Surrogate-model predictions for possibly hypothetical materials (not simulated directly):

compound; symmetry; case; method; remark; result
aluminum fluoride; P4/nmm; interstitial As (As_i), at the allowed chemical potentials that minimize its formation energy; ML-r2SCAN with HSE06 band edges; further charges may be stable; formation energy ΔEf with the Fermi level at the center of the bandgap 4.85 eV
Al2CaTe4; P4/nbm; interstitial Ag (Ag_i), at the allowed chemical potentials that minimize its formation energy; ML-r2SCAN+rVV10 with HSE06 band edges; further charges may be stable; formation energy ΔEf with the Fermi level at the center of the bandgap 0.59 eV
SnSr2Te4; Ama2; Sb-on-Te substitution (SbTe), at the allowed chemical potentials that minimize its formation energy; ML-r2SCAN+rVV10 with HSE06 band edges; further charges may be stable; formation energy ΔEf with the Fermi level at the center of the bandgap 1.60 eV
SrBa4O5; I4/m; interstitial Tm (Tm_i), at the allowed chemical potentials that minimize its formation energy; ML-r2SCAN with HSE06 band edges; further charges may be stable; formation energy ΔEf with the Fermi level at the center of the bandgap -0.23 eV
CuBa2O3; C2/c; La-on-Ba substitution (LaBa), at the allowed chemical potentials that minimize its formation energy; ML-r2SCAN with HSE06 band edges; further charges may be stable; formation energy ΔEf with the Fermi level at the center of the bandgap 0.12 eV
Zn2Te3O8; Fddd; P on Te's site; an ML model of the study of a defect (r2SCAN, against HSE06's band edges, with one trapped carrier's self-interaction removed); further charges may be stable; defect formation energy at mid-gap under the most favorable growth conditions 2.16 eV
CuSi2P3; Cmc21; P on Cu's site, in the growth that favours it most; ML-r2SCAN with HSE06 band edges; further charges may be stable; formation energy ΔEf with the Fermi level at the center of the bandgap 2.19 eV
SnGeTe2; Pm; Se-on-Te substitution (SeTe); an ML model of the study of a defect (r2SCAN+rVV10, against HSE06's band edges); further charges may be stable; defect formation energy at mid-gap under the most favorable growth conditions 0.16 eV